Machine-learning estimates for materials that may not exist.

Formula  Method  Remark  Predicted Tauc band gap [eV]
amorphous Ta0.57La0.37Nb0.06O2.13  ML-r2SCAN with HSE06's shift  a learned potential made the glass; this method failed a lab check  4.8
amorphous Ti0.36Hf0.33Zr0.28Ta0.03O2.015  ML-r2SCAN with HSE06's shift  a learned potential made the glass; this method failed a lab check  4.3